Machine-learning estimates, not calculations

crystal  functional  remark  work of separation per unit area [J/m2]
I4/mcm CoSn2(110)/P312 SrGeTeO6(11-20) stack  ML-predicted r²SCAN+rVV10  this method failed a lab check: work of separation  1.7
P4_132 Ta3Al2C(100)/P4/nmm Ta2Se(001) stack  ML-predicted r²SCAN+rVV10  -  1.4
Pm-3m YPd3(100) on P-6m2 WC(10-10)  ML-predicted r²SCAN+rVV10  -  4
Pnnm PtGe2(010)/P6_3/mmc RhTe(10-10) stack  ML-predicted r²SCAN+rVV10  -  1.7